Rough figures, taken from calculations and perturbed at random.

Estimated conduction band offset of Al₀.₁₂₅Ga₀.₈₇₅P₀.₆₈₇₅Sb₀.₃₁₂₅ with respect to ZnS₀.₃₇₅Se₀.₃₁₂₅Te₀.₃₁₂₅ for ZnS0.375Se0.3125Te0.3125/Al0.125Ga0.875P0.6875Sb0.3125 on GaAs(110) (remark: this method failed a lab check: barrier for electrons) (approximate HSE06 with spin–orbit coupling): 0.03 eV.
Result for AlAs0.25P0.75/In0.0625Al0.9375P on Al0.625Ga0.375P(001), approximate HSE06 with spin–orbit coupling level, conduction band offset of In₀.₀₆₂₅Al₀.₉₃₇₅P with respect to AlAs₀.₂₅P₀.₇₅: 0.2 eV.
At the approximate HSE06 with spin–orbit coupling level, the conduction band offset of In₀.₀₆₂₅Al₀.₀₆₂₅Ga₀.₈₇₅N with respect to Al₀.₈₁₂₅Ga₀.₁₈₇₅N for the interface of Al₀.₈₁₂₅Ga₀.₁₈₇₅N with In₀.₀₆₂₅Al₀.₀₆₂₅Ga₀.₈₇₅N on a (0001) GaN substrate is -1.15 eV.
Question: For the interface of AlAs₀.₈₇₅P₀.₁₂₅ with GaAs₀.₇₅P₀.₂₅ on a (001) GaAs substrate, what is the conduction band offset of GaAs₀.₇₅P₀.₂₅ with respect to AlAs₀.₈₇₅P₀.₁₂₅ in approximate HSE06 with spin–orbit coupling? Answer: about 0.33 eV.
The approximate HSE06 with spin–orbit coupling functional places the conduction band offset of In₀.₁₂₅Ga₀.₈₇₅As₀.₁₂₅Sb₀.₈₇₅ with respect to GaSb for the interface of GaSb with In₀.₁₂₅Ga₀.₈₇₅As₀.₁₂₅Sb₀.₈₇₅ on a (001) GaSb substrate at -0.08 eV.
The approximate HSE06 with spin–orbit coupling result for the conduction band offset of Al₀.₃₁₂₅Ga₀.₆₈₇₅As₀.₅Sb₀.₅ with respect to In₀.₆₂₅Al₀.₃₇₅As of the interface of In₀.₆₂₅Al₀.₃₇₅As with Al₀.₃₁₂₅Ga₀.₆₈₇₅As₀.₅Sb₀.₅ on a (001) InP substrate is about 0.3 eV.
The conduction band offset of CaHfO₃ with respect to KTaO₃ obtained with approximate dielectric-dependent hybrid with spin–orbit coupling for the interface of KTaO₃ with CaHfO₃ on a (001) CaHfO₃ substrate (remark: this method failed a lab check: barrier for electrons) is 2.86 eV.
In the approximate HSE06 with spin–orbit coupling description of the interface of Zn₀.₁₈₇₅Mg₀.₈₁₂₅Te with Hg₀.₃₇₅Mg₀.₆₂₅S₀.₁₂₅Te₀.₈₇₅ on a (001) Zn₀.₁₈₇₅Mg₀.₈₁₂₅Te substrate, the conduction band offset of Hg₀.₃₇₅Mg₀.₆₂₅S₀.₁₂₅Te₀.₈₇₅ with respect to Zn₀.₁₈₇₅Mg₀.₈₁₂₅Te is about -1.10 eV.
Next is the interface of Hg₀.₅Mg₀.₅S₀.₈₁₂₅Se₀.₁₈₇₅ with MgS₀.₆₂₅Se₀.₃₇₅ on a (001) InP substrate, where approximate HSE06 with spin–orbit coupling puts the conduction band offset of MgS₀.₆₂₅Se₀.₃₇₅ with respect to Hg₀.₅Mg₀.₅S₀.₈₁₂₅Se₀.₁₈₇₅ at 1.36 eV.
For reference, the approximate HSE06 with spin–orbit coupling conduction band offset of AlAs₀.₅₆₂₅Sb₀.₄₃₇₅ with respect to GaAs₀.₆₂₅Sb₀.₃₇₅ for GaAs0.625Sb0.375/AlAs0.5625Sb0.4375 on GaAs0.625Sb0.375(001) is 0.56 eV.
Estimated conduction band offset of In₀.₄₃₇₅Al₀.₁₂₅Ga₀.₄₃₇₅As₀.₉₃₇₅P₀.₀₆₂₅ with respect to InP for the interface of InP with In₀.₄₃₇₅Al₀.₁₂₅Ga₀.₄₃₇₅As₀.₉₃₇₅P₀.₀₆₂₅ on a (001) InP substrate (approximate HSE06 with spin–orbit coupling): about -0.20 eV.
Based on approximate HSE06 with spin–orbit coupling, the conduction band offset of Al₀.₆₂₅Ga₀.₃₇₅Sb with respect to In₀.₈₇₅Ga₀.₁₂₅As₀.₈₁₂₅Sb₀.₁₈₇₅ for the interface of In₀.₈₇₅Ga₀.₁₂₅As₀.₈₁₂₅Sb₀.₁₈₇₅ with Al₀.₆₂₅Ga₀.₃₇₅Sb on a (001) Al₀.₆₂₅Ga₀.₃₇₅Sb substrate is estimated at 1.51 eV.
If you need the conduction band offset of Hg₀.₂₅Mg₀.₇₅Te with respect to Zn₀.₀₆₂₅Cd₀.₉₃₇₅Te for the interface of Zn₀.₀₆₂₅Cd₀.₉₃₇₅Te with Hg₀.₂₅Mg₀.₇₅Te on a (001) CdTe substrate, approximate HSE06 with spin–orbit coupling gives about 0.1 eV.
Using approximate HSE06 with spin–orbit coupling, we find that the conduction band offset of MgS₀.₁₈₇₅Se₀.₈₁₂₅ with respect to Hg₀.₅Zn₀.₅Se for Hg0.5Zn0.5Se/MgS0.1875Se0.8125 on InP(001) is 1.3 eV.
